# A fitted model's guesses for real and hypothetical materials (not simulated directly)

[ML-HSE06] AgCoF6 (space group P-1): electronic part of the polarisability (αel) = 10.9 Å³ per formula unit
[ML-HSE06] Cu₂SiO₄ (space group Fd3̄m, #227): electronic part of the polarisability (αel) = 7.9 Å³ per formula unit
[ML-HSE06] Gd₂SnO₄ (space group Cmce, #64): electronic part of the polarisability (αel) = 15.2 Å³ per formula unit
[ML-r2SCAN and HSE06] Sr₂Fe₄SiSe₂S₄O₂ (space group P1̄, #2): electronic part of the polarisability (αel) = 38.8 Å³ per formula unit
[ML-r2SCAN] GaMoO₄F (space group C2/m, #12): electronic part of the polarisability (αel) = 10.1 Å³ per formula unit
[ML-HSE06] Zn6Ga6Sb2P2O23 (space group Cc): electronic part of the polarisability (αel) = 37.9 Å³ per formula unit
[ML-r2SCAN and r2SCAN+rVV10] KSb₄Se₆I (space group Pbam, #55): electronic part of the polarisability (αel) = 63.6 Å³ per formula unit
[ML-HSE06] C₁₀H₁₄N₈O₅ (space group Pmmn, #59): electronic part of the polarisability (αel) = 31.8 Å³ per formula unit
[ML-r2SCAN] SrSiAs₂ (space group I4̄2d, #122): electronic part of the polarisability (αel) = 18.0 Å³ per formula unit
[ML-HSE06] NbBrS (space group R3m, #160): electronic part of the polarisability (αel) = 10.3 Å³ per formula unit
[ML-HSE06] Ca₂HoBiS₆ (space group P2₁/c, #14): electronic part of the polarisability (αel) = 36.9 Å³ per formula unit
[ML-HSE06] BaBH₅ (space group P2₁, #4): electronic part of the polarisability (αel) = 8.1 Å³ per formula unit
[ML-r2SCAN] CaMg2Al2As4 (space group Cm): electronic part of the polarisability (αel) = 35.6 Å³ per formula unit
[ML-HSE06] YAlGeO₅ (space group Pbam, #55): electronic part of the polarisability (αel) = 9.0 Å³ per formula unit
[ML-HSE06] YPN₂ (space group P2, #3): electronic part of the polarisability (αel) = 8.1 Å³ per formula unit
[ML-HSE06] Eu₂O₂(CN₂) (space group Cc, #9): electronic part of the polarisability (αel) = 12.1 Å³ per formula unit